{"compound": "amorphous Ti17.8Zr10.6Al5.8O65.7", "method": "ML-r2SCAN+rVV10", "remark": "a learned potential made the glass", "tensile modulus [GPa]": 134}